Estimates, from a fitted model

# ML-estimated E_g [eV]; ML-estimated dielectric constant
RbInSi₂Se₆ = 2.35, 10
GdYb₃S₆ (P2₁/m, No. 11) = 1.74, 17
Nd₄MnSb₂S₁₀ = 1.41, 24
Rh₁.₉₇K₀.₀₃O₃ = 1.58, 14
MnInAlSe4 = 2.53, 10
Sr₁.₉Eu₀.₁ZnSb₂ = 0.72, 17
Pr2S2Te (P-3m1) = 2.33, 17
Sr₃SiSb₂Se₈ = 1.35, 23
GaTl₂TaS₇ = 1.86, 18
Cr₂Cs₃P₃S₁₂ = 1.68, 7.9
KAuO3 = 2.27, 7.0
Al₀.₈Y₀.₂N (P6₃mc, No. 186) = 4.53, 13
BiGa₄Al₃Se₂O₁₆ = 4.12, 11
Be₃Cs₂Se₄ = 3.66, 8
Rb2Al7H5O14 (P21/c) = 6.73, 6.8
K₂N₃I = 4.63, 6.0
Be₀.₉₉Ba₀.₀₁O = 9.99, 7.2
Hg2SiTe2O2 (P21/m) = 1.66, 15
Ga6Te10Pb0.75Sn0.25 = 1.03, 16
Zr₀.₀₆Ti₀.₉₄Se₂ = 0.08, 69
Mo₂BiGdO₉ = 3.02, 18
Al0.46In1.54Se3 = 2.08, 12
Co₀.₅₈Zn₀.₄₂O = 2.77, 14
Ag₃Sb₅Te₃S₆ = 1.05, 52
WSe₀.₇₉Te₁.₂₁ = 0.89, 15
Al₂MgSi₂O₈ (P2₁/c, No. 14) = 7.83, 5.7
KB4.7Fe0.3PbO9 = 2.44, 8
LiClB₁₄ = 2.42, 10
ErK₃S₃ = 3.20, 9
KGeSe = 1.48, 9
Cu₂CdSn₀.₄₂Si₀.₅₈S₄ = 1.99, 10
Sr₀.₀₃Mg₀.₉₇Ti₂O₅ = 3.36, 21